Estimates from a network trained on simulations (not first-principles results):

formula  symmetry  case  functional  remark  result
Ti2V6Si15SnO48  #173  -  ML-DFT-HSE06  -  estimated band-gap energy 2.87 eV
Rh(100)/1L WS2 junction  -  -  ML-r2SCAN+rVV10  -  unrelaxed work of separation W_sep 1.66 J m⁻²
Hf10C9(021) surface  #12  -  ML-DFT-r2SCAN  -  γ_surf 2.11 J m⁻²
CrZr3Te6  #148  -  ML-DFT-r2SCAN  -  bulk modulus 40.9 GPa
PaP2(112) surface  #141  -  ML-DFT-r2SCAN  -  work function 4.04 eV
SiGe (Ge content 21.875%)/Ge on a (001) Si0.34375Ge0.65625 substrate  -  -  ML-HSE06 with spin–orbit coupling  this method failed a lab check  ΔE_c (second layer relative to the first layer) 0.55 eV
amorphous Y46Ge13Te10Se31  -  -  an ML model of a learned potential  -  ρ_mass 4.89 g/cm^3
amorphous SiO2/HfO2 with an oxide layer of 75% Mo and 25% Ga  -  -  ML-DFT-r2SCAN  a learned potential made the glass; this method failed a lab check; the HfO2 is largely crystalline  ΔVt -0.110 V
La2PdGe3  Fmmm  -  ML-DFT-r2SCAN  -  ΔH_f -0.97 eV atom⁻¹
cubic Ge(100)/cubic CdS(100) interface, lattice match 2  -  -  ML-r2SCAN+rVV10 with HSE06 band edges  -  ΔE_v (film relative to the substrate) 1.86 eV
Dy2CI2  #3  -  ML-r2SCAN+rVV10  -  bulk modulus 31.4 GPa
amorphous 78.9HfO2·13SiO2·4.3La2O3·3.8K2O  -  -  ML-r2SCAN with HSE06's shift  a learned potential made the glass; this method failed a lab check  estimated optical band gap E_g from the Tauc plot 5.63 eV
Hf5Ru4In  #123  one ruthenium and one hafnium atom with their lattice sites swapped, charge: 0  ML-DFT-r2SCAN  -  site-exchange energy for two neighboring atoms 3.13 eV
AuVO3  #71  -  ML-DFT-r2SCAN  -  estimated band-gap energy 0.46 eV
SrSi/O-terminated diamond(001) Schottky junction  -  -  ML-DFT-r2SCAN  -  areal energy density of the interface -4.04 J m⁻²
amorphous 53HfO2·37SiO2·10ZrO2  -  -  ML-DFT-r2SCAN  a learned potential made the glass  DC dielectric constant 12.0
amorphous Mo45Ge31Y24 oxide  -  -  ML-r2SCAN with HSE06's shift  a learned potential made the glass; this method failed a lab check  estimated optical band gap E_g from the Tauc plot 4.18 eV
K3MnCl5  #74  -  ML-r2SCAN+U+rVV10 and HSE06  -  high-frequency dielectric constant ε_∞ 2.45
C5H7ClN2NiO4  #33  point defect V_N  ML-DFT-HSE06  further charges may be stable  trap level E_t − E_v (0/+1) 1.16 eV
U(PO4)Cl  #63  -  ML-r2SCAN+U  -  m_h* 8.4 m₀
Mo3Os/c-BN(110) Schottky junction  -  -  ML-DFT-r2SCAN  -  areal energy density of the interface 4.01 J m⁻²
tetragonal WSi2(101)/orthorhombic Li2PdO2(001)  -  -  ML-r2SCAN+rVV10 with HSE06 band edges  this method failed a lab check  electron barrier height 1.17 eV
amorphous 79.8ZnO·16.6SnO2·3.6In2O3  -  -  ML-r2SCAN+rVV10  a learned potential made the glass  Young's modulus E 102 GPa
Mg3CdTe4  R-3m  Mg on Te's site  ML-r2SCAN+rVV10 with HSE06 band edges  further charges may be stable  trap level E_t − E_v (0/+1) 0.84 eV
Mn2Co3Ir9Ru4  P4/mnc  (100) surface  ML-DFT-r2SCAN  -  work function 4.72 eV
amorphous Si0.76Ti0.24O1.479N0.347  -  -  ML-r2SCAN with HSE06's shift  a learned potential made the glass; this method failed a lab check  estimated optical band gap E_g from the Tauc plot 3.93 eV
Tl dissolved in Cu at 700 K  -  -  ML-DFT-r2SCAN  -  grain boundary segregation free energy -0.73 eV
RaZrF6  #11  -  ML-DFT-HSE06  -  estimated band-gap energy 8.72 eV
U3Co2Ge7  Cmmm  -  ML-DFT-PBEsol  -  bulk modulus 130 GPa
NiAg2Pd3  Cmmm  Ag and Ni on each other's sites, charge: 0  ML-DFT-r2SCAN  -  site-exchange energy for two neighboring atoms -0.07 eV
BaSr2Al6Si3N12  #31  temperature: 300  ML-DFT-r2SCAN  -  isotopically pure average lattice thermal conductivity at room temperature (r2SCAN, BTE) 9.1 W m-1 K-1
CsCu3Se3  #223  one cesium and one copper atom with their lattice sites swapped, charge: 0  ML-DFT-r2SCAN  -  site-exchange energy for two neighboring atoms 2.94 eV